# Surrogate-model predictions for real and hypothetical materials (not simulated directly)

| formula | space group | functional | γ_surf [J/m^2] |
|---|---|---|---|
| Mo3B2N2(10-12) slab | P63/mmc | ML-r2SCAN meta-GGA | 2.97 |